1. SrP (P2): ML-r2SCAN+SOC spin-splitting coefficient αCB 0.0728 eV Å